compound	space group	system	functional	remark	ionization energy [eV]
(011)-oriented PrNdW2N6 surface	P21/m	-	ML-r²SCAN	4f levels left out	5.37
(01-12)-oriented Rb2TiF6 surface	R-3m	-	ML-r²SCAN	-	8.33
(121)-oriented LiCu2PSe4 surface	I-4	-	ML-r²SCAN	-	5.30
(110)-oriented ZnSi2WO8 surface	P1	-	ML-r²SCAN	-	7.99
BaZnOTe	P63mc	(20-21) surface	ML-r²SCAN	-	4.51
(11-20)-oriented BaHfWN4 surface	P63	-	ML-r2SCAN+rVV10	-	4.46
(10-1)-oriented Gd2Si2O7 surface	P21/c	-	ML-r²SCAN	-	7.00
(001)-oriented Li2BaMgTe3 surface	P21	-	ML-r2SCAN+D4	-	5.02
(010)-oriented CsHgNpTe3 surface	Cmcm	-	ML-r2SCAN+rVV10	-	2.62
RbLi2(OH)3	P21/m	(001) surface	ML-r2SCAN+rVV10	-	4.71
Ba2O(SO4)	C2/m	(001)-oriented surface	ML-r2SCAN+U	-	5.24
Sc3BO6	Pnma	(101) surface	ML-r2SCAN+rVV10	-	6.57
(01-12)-oriented K2OsCdH6 surface	P-3m1	-	ML-r²SCAN	-	3.67
(02-21)-oriented Li2Cr2O7 surface	P-3	-	ML-r²SCAN	-	8.27
(001)-oriented YPS3 surface	P21/m	-	ML-r2SCAN+D4	-	6.30
(110)-oriented Ba3AlN3 surface	Cmcm	-	ML-r²SCAN	-	1.80